Surrogate-model predictions for possibly hypothetical materials (not first-principles results).

[ML-r²SCAN+U+rVV10] SrMn2Ru4O12 (space group P-1): magnetic moment = 0.003 Bohr magnetons per atom